Surrogate-model predictions

Q: What does ML-r2SCAN+rVV10 give for a film of MoP (10-10) on MnPt (110)?
A: The work of separation is 3.12 J/m^2.

Task: estimate the ML-r2SCAN+rVV10 result for a film of CuTe (001) on RhTe (10-11).
Answer: work of separation 0.9 J/m^2

Task: estimate the ML-r2SCAN+rVV10 result for a film of Ta (111) on Re (10-10).
Answer: work of separation 5.22 J/m^2

Q: What does ML-r2SCAN+rVV10 give for a film of LiPb (01-12) on Be (10-10)?
A: The work of separation is 1.64 J/m^2.

Q: What does ML-r2SCAN+rVV10 give for a film of Ti3Al (0001) on V2AlC (0001)?
A: The work of separation is 5.25 J/m^2.

Q: What does ML-r2SCAN+rVV10 give for a film of ScRh3 (100) on TaN (10-10) [P-6m2]?
A: The work of separation is 3.09 J/m^2.

Q: What does ML-r2SCAN+rVV10 give for a film of Ni (111) on TeO2 (100) (remark: this method failed a lab check: work of separation)?
A: The work of separation is 0.98 J/m^2.

Q: What does ML-r2SCAN+rVV10 give for V-terminated cubic perovskite-type SrVO3 (001) with a Ni (111) overlayer (remark: this method has passed no lab check, and failed one on pairs that react)?
A: The work of separation is 1.8 J/m^2.

Q: What does ML-r2SCAN+rVV10 give for P-6m2 MoC(10-11) on P4/nmm ThOTe(001) (remark: this method failed a lab check: work of separation)?
A: The work of separation is 0.97 J/m^2.

Q: What does ML-r2SCAN+rVV10 give for P63/mmc V2GaC(0001) on Fd-3m YPt2(110)?
A: The work of separation is 4.15 J/m^2.

Q: What does ML-r2SCAN+rVV10 give for a film of Zr3Te (100) on ZrRh3 (110)?
A: The work of separation is 4.54 J/m^2.

Q: What does ML-r2SCAN+rVV10 give for a film of TiRe (100) on Sb2Te3 (0001) (remark: this method failed a lab check: work of separation)?
A: The work of separation is 2.46 J/m^2.

Task: estimate the ML-r2SCAN+rVV10 result for a film of Al (110) on hexagonal Co (10-10).
Answer: work of separation 4.18 J/m^2

Q: What does ML-r2SCAN+rVV10 give for a film of CoSi2 (111) on NiSb (10-11)?
A: The work of separation is 2.62 J/m^2.

Q: What does ML-r2SCAN+rVV10 give for a film of Ti3O (0001) on PrMg2 (100)?
A: The work of separation is 2.72 J/m^2.

Task: estimate the ML-r2SCAN+rVV10 result for a film of Ta (100) on InAs (110) (remark: this method failed a lab check: work of separation).
Answer: work of separation 2.86 J/m^2

Task: estimate the ML-r2SCAN+rVV10 result for a film of FeSn (10-10) on PtF4 (010) (remark: this method failed a lab check: work of separation).
Answer: work of separation 3.11 J/m^2

Q: What does ML-r2SCAN+rVV10 give for P-6m2 ZrTe(10-10) on P4/mmm MnIr(112)?
A: The work of separation is 1.89 J/m^2.

Q: What does ML-r2SCAN+rVV10 give for a film of YRh2 (111) on MgAu (110)?
A: The work of separation is 2.6 J/m^2.

Q: What does ML-r2SCAN+rVV10 give for CrB-type VB (101) with a CuPd (110) overlayer (remark: this method has passed no lab check, and failed one on pairs that react)?
A: The work of separation is 3.79 J/m^2.

Task: estimate the ML-r2SCAN+rVV10 result for a film of ZnAl2O4 (110) on NaErS2 (10-14).
Answer: work of separation 1.04 J/m^2

Task: estimate the ML-r2SCAN+rVV10 result for Pm-3m TiIr3(110) on R-3 BiI3(01-12) (remark: this method failed a lab check: work of separation).
Answer: work of separation 2.04 J/m^2

Task: estimate the ML-r2SCAN+rVV10 result for a film of cubic CuI (110) on SrS2 (001).
Answer: work of separation 0.62 J/m^2

Task: estimate the ML-r2SCAN+rVV10 result for a film of PtGeSe (010) on CsF (100).
Answer: work of separation 0.29 J/m^2